Estimated by a model fitted to DFT

cubic InAs (110)/orthorhombic SnS (100) junction; surrogate r2SCAN+rVV10; work of separation 0.35 J/m²
P42/mnm MgH2(110) on P63/mmc MoSe2(0001); surrogate r2SCAN+rVV10; work of separation 0.27 J/m²
orthorhombic Co2Si (001)/orthorhombic Sr3GeO (100) junction; surrogate r2SCAN+rVV10 (remark: this method failed a lab check: work of separation); work of separation 1.51 J/m²
Pm-3n Mo3Ge(110) on I-43d Cu15Si4(110); surrogate r2SCAN+rVV10; work of separation 4.6 J/m²